A fitted model's guesses for real and hypothetical materials (not calculations)

## TiTaB in Cmcm, (111) surface
ML-r2SCAN results
WF: 4.43 eV

## La21Tl3CuSb24P15 in P3c1
ML-r2SCAN+rVV10 results
remark: without LO-TO splitting
top zone-centre optical mode: 314 cm^-1